Estimates, from a fitted model

Columns: ML-estimated fundamental band gap [eV]; ML-estimated Young modulus [GPa]
GaLiS8W2 | 2.1, 36
TbSc0.84In0.16O3 | 5.3, 220
K2O6TeZr | 3.7, 240
CsLa0.85Y0.15CdTe3 | 2.0, 26
Ge2Se6Tl2Zn | 1.8, 34
Ag2BaO4Ti | 2.4, 65
Mg2O6TeZn | 4.4, 200
La2NbO8Ta | 4.1, 150
Ag2CdS4Sn | 1.8, 41
Cu3K4Mn3Mo2S14 | 1.2, 32
S2SiSr2Te2 | 2.1, 45
Al0.55Ga0.45P | 2.4, 130
Ba2MgO2Se2Tl2 | 2.1, 61
Fe4NdO15Si3Te | 2.5, 140
Dy0.94Ho0.06SCl | 3.3, 60
ZnPbN2 | 0.74, 140
P0.83As0.17 | 0.17, 54
AsMg5N3Sr | 2.0, 160
K2FeAg11S8 | 1.2, 38
NaZnPS4 | 3.4, 33
EuGeTe4Zn | 1.2, 37
Ag2GeHgS4 | 1.8, 46
GaNaSe8Si3 | 2.8, 35
S10SnV4 | 0.48, 64